Surrogate-model predictions

Fd-3m LaNi2(110) on C2/c Ta6S(001)
functional: surrogate r²SCAN+rVV10
W_sep: 3.87 J m-2

P4/nmm indium bismuthide (001) on top of I41/amd dimolybdenum nitride (101)
functional: surrogate r²SCAN+rVV10
W_sep: 2.2 J m-2

Cmcm CaAg(010) on top of Fm-3m lanthanum dihydride (111)
functional: surrogate r²SCAN+rVV10
W_sep: 0.79 J m-2

Cmcm ScGe2(021) on P6/mmm YB2(11-20)
functional: surrogate r²SCAN+rVV10
W_sep: 2.48 J m-2

P6/mmm YCu5(10-10) on top of Fm-3m mercuric fluoride (111)
functional: surrogate r²SCAN+rVV10
remark: this method failed a lab check: work of separation
W_sep: 4.76 J m-2

R-3c nickel carbide (01-12) on top of Pm-3m HoHg(110)
functional: surrogate r²SCAN+rVV10
W_sep: 3.37 J m-2

Cmcm NiB(010) on Fm-3m InTe(100)
functional: surrogate r²SCAN+rVV10
W_sep: 1.1 J m-2

Fm-3m thorium mononitride (100) on top of P4132 Ta3Al2C(100)
functional: surrogate r²SCAN+rVV10
W_sep: 2.84 J m-2

Fd-3m silicon(100) on top of P-3m1 neodymium oxyselenide (01-11)
functional: surrogate r²SCAN+rVV10
W_sep: 1.28 J m-2

I4/m Nb4N5(001) on C2/m NbAs2(20-1)
functional: surrogate r²SCAN+rVV10
W_sep: 1.43 J m-2

I4/mcm ditantalum silicide (112) on top of Fm-3m cobalt(111)
functional: surrogate r²SCAN+rVV10
W_sep: 4.55 J m-2

P-3m1 Sb2Te(0001) on Pnnm NiSb2(010)
functional: surrogate r²SCAN+rVV10
W_sep: 0.51 J m-2

I41/amd Zr9S2(001) on top of P4/nmm barium hydride iodide (001)
functional: surrogate r²SCAN+rVV10
remark: this method failed a lab check: work of separation
W_sep: 0.59 J m-2

I4/mmm SrGa4(112) on top of Pm-3m PrMg(100)
functional: surrogate r²SCAN+rVV10
W_sep: 1.95 J m-2

Fm-3m ErAs(100) on P4/nmm BiOI(001)
functional: surrogate r²SCAN+rVV10
remark: this method failed a lab check: work of separation
W_sep: 0.49 J m-2

Fddd silver sulfate (011) on top of Pm-3m potassium zinc fluoride (110)
functional: surrogate r²SCAN+rVV10
W_sep: 0.75 J m-2

scandium(0001)/barium tungstate (101) stack
functional: surrogate r²SCAN+rVV10
remark: this method failed a lab check: a work of adhesion's change between two substrates
W_sep: 1.05 J m-2

P6/mmm aluminum diboride (0001) on top of P2/c scandium niobate (110)
functional: surrogate r²SCAN+rVV10
remark: this method failed a lab check: work of separation
W_sep: 1.13 J m-2

P63mc aluminum nitride (11-20) on top of P-31m barium antimonate (10-11)
functional: surrogate r²SCAN+rVV10
W_sep: 2.2 J m-2

Pm-3n niobium-germanium(110) on top of R-3c lanthanum aluminate (10-14)
functional: surrogate r²SCAN+rVV10
remark: this method failed a lab check: work of separation
W_sep: 2.17 J m-2

Fm-3m nickel disilicide (110) on top of Pnma Ir2Si(100)
functional: surrogate r²SCAN+rVV10
W_sep: 3.87 J m-2

Pm-3n Nb3Au(110) on top of Fd-3m NdMg2(111)
functional: surrogate r²SCAN+rVV10
W_sep: 2.97 J m-2

Pm-3n V3Ge(100) on top of Pmn21 silver thiophosphate (100)
functional: surrogate r²SCAN+rVV10
remark: this method failed a lab check: work of separation
W_sep: 2.7 J m-2

Fm-3m Ac(111) on P-3m1 Ta2C(0001)
functional: surrogate r²SCAN+rVV10
W_sep: 2.78 J m-2

P21/m tantalum triselenide (10-1) on top of C2/m manganese phosphorus trisulfide (001)
functional: surrogate r²SCAN+rVV10
remark: this method failed a lab check: work of separation
W_sep: 0.2 J m-2

R-3m copper gallium oxide (11-20) on top of P-3m1 MgAl2C2(0001)
functional: surrogate r²SCAN+rVV10
W_sep: 1.8 J m-2

Pbcn divanadium carbide (110) on top of P4/mbm rubidium tetrafluoroaluminate (001)
functional: surrogate r²SCAN+rVV10
remark: this method failed a lab check: work of separation
W_sep: 0.5 J m-2

Cmcm Y3Ge4(001) on P63/mmc InSe(0001)
functional: surrogate r²SCAN+rVV10
remark: this method failed a lab check: work of separation
W_sep: 0.73 J m-2

Cmcm ScSi(010) on P-421m AgYTe2(101)
functional: surrogate r²SCAN+rVV10
remark: this method failed a lab check: work of separation
W_sep: 0.93 J m-2

F-43m niobium iron antimonide (110) on top of P63/mmc BaAgSb(10-10)
functional: surrogate r²SCAN+rVV10
W_sep: 1.11 J m-2

F-43m gallium phosphide (100) on top of R-3m cadmium cyanamide (01-12)
functional: surrogate r²SCAN+rVV10
W_sep: 0.8 J m-2

I41/amd Sn(110) on I41/amd HfSiO4(110)
functional: surrogate r²SCAN+rVV10
remark: this method failed a lab check: work of separation
W_sep: 0.43 J m-2